Approximate values from a learned model for real and hypothetical materials.

NaBaInTe2 [P3m1] by ML-r2SCAN+rVV10 => Poisson ratio 0.295
La2LuV3O12 [C2/c] by ML-r2SCAN => longitudinal sound speed 5.55 km/s
ZrSc6Mn2Zn6Pt9 [P4/mmm] by ML-r2SCAN => rms Fermi velocity 4.11 ×10⁵ m/s
CrPb5(PO4)6 [P1] by ML-r2SCAN+U => estimated least direct gap slope with log volume -0.73 eV